| formula | space group | method | remark | result |
|---|---|---|---|---|
| Ca1 Ge2 Hf1 O7 | C2, No. 5 | ML-HSE06 | - | electronic permittivity 3.2 |
| C8H9F8N4NiP | P4/nmm, No. 129 | ML-r2SCAN | - | predicted band gap 2.1 eV |
| amorphous SiO2/HfO2 interface modified by an oxide layer of 75 at.% Ag and 25 at.% Cs on a cation basis | - | ML-r2SCAN | a learned potential made the glass; this method failed a lab check; the HfO2 is largely crystalline | threshold shift -1.35 V |
| La3CuSiSe7 | Cc | ML-TASK | - | predicted band gap 2.3 eV |
| Al0.25Ga0.75As0.5625Sb0.4375/InAs0.25P0.75 heterojunction grown on InP(001) | - | ML-HSE06 + SOC | this method failed a lab check | electron barrier from the first layer into the second -0.5 eV |
| monolayer HfS2 on Au(110) | - | ML-r2SCAN+rVV10 | - | unrelaxed work of separation 0.7 J/m² |
| P6/mmm TaB2(10-11) on F-43m CdTe(110) | - | ML-r2SCAN+rVV10 with HSE06 band edges | this method failed a lab check | electron barrier 0.1 eV |
| La1 Si2 (001) | I4_1/amd, No. 141 | ML-r2SCAN | - | work function 4.4 eV |
| MgSnO2 | R-3m | ML-r2SCAN+rVV10 | - | bulk modulus 115 GPa |
| Al1 F4 Na1 (010) | Pbcn, No. 60 | ML-r2SCAN | - | ionization energy 8.5 eV |
| Mo2N/AlP(001) contact | - | ML-r2SCAN with HSE06 band edges | this method failed a lab check | electron barrier 0.8 eV |
| VMnSi4 | P-1 | ML-LDA | - | bulk modulus 196 GPa |